Estimates for ideal, clean interfaces

{"compound": "P-43m Cu3VSe4(110) on Fm-3m Li2S(110)", "method": "surrogate r2SCAN+rVV10", "interfacial work of separation [J/m²]": 0.75}
{"compound": "InGaSb2(112) [zincblende (110)]/SrMg2N2(0001)", "method": "surrogate r2SCAN+rVV10", "interfacial work of separation [J/m²]": 0.5}
{"compound": "BaAg2(011)/Ca2Si(001)", "method": "surrogate r2SCAN+rVV10", "remark": "this method failed a lab check: work of separation", "interfacial work of separation [J/m²]": 0.94}
{"compound": "I4/mmm In(110) on P-4m2 HgCdTe2(100) [zincblende (110)]", "method": "surrogate r2SCAN+rVV10", "remark": "this method failed a lab check: work of separation", "interfacial work of separation [J/m²]": 0.62}
{"compound": "Zr5Si3(10-10)/GaP(110)", "method": "surrogate r2SCAN+rVV10", "remark": "this method failed a lab check: work of separation", "interfacial work of separation [J/m²]": 2.64}
{"compound": "Os(10-10)/InGaAs2(001) [zincblende (100)]", "method": "surrogate r2SCAN+rVV10", "remark": "this method failed a lab check: work of separation", "interfacial work of separation [J/m²]": 2.83}
{"compound": "orthorhombic perovskite BaTiO3(100)/BaCu2S2(100)", "method": "surrogate r2SCAN+rVV10", "interfacial work of separation [J/m²]": 1.34}
{"compound": "Fe(110)/Hf2Si(101)", "method": "surrogate r2SCAN+rVV10", "interfacial work of separation [J/m²]": 3.57}
{"compound": "SrIn2O4(100)/BAs(111)B", "method": "surrogate r2SCAN+rVV10", "interfacial work of separation [J/m²]": 2.1}
{"compound": "Sb2Se3(100)/BaMoO4(001)", "method": "surrogate r2SCAN+rVV10", "interfacial work of separation [J/m²]": 0.26}
{"compound": "CuAu3(110)/PdSe2(001)", "method": "surrogate r2SCAN+rVV10", "remark": "this method failed a lab check: work of separation", "interfacial work of separation [J/m²]": 1.17}
{"compound": "P63/mmc Mg(10-11) on Pm-3m MgAu(100)", "method": "surrogate r2SCAN+rVV10", "interfacial work of separation [J/m²]": 2.36}
{"compound": "P42/mnm TaO2(100) on Fm-3m Ni(111)", "method": "surrogate r2SCAN+rVV10", "interfacial work of separation [J/m²]": 1.83}
{"compound": "Fm-3m Au(111) on Pnma Li3PO4(100)", "method": "surrogate r2SCAN+rVV10", "remark": "this method failed a lab check: work of separation", "interfacial work of separation [J/m²]": 0.56}
{"compound": "P42/mnm RuO2(101) on Fm-3m Co(111)", "method": "surrogate r2SCAN+rVV10", "interfacial work of separation [J/m²]": 3.04}
{"compound": "MgNb2O6(100)/SnWO4(010)", "method": "surrogate r2SCAN+rVV10", "interfacial work of separation [J/m²]": 1.58}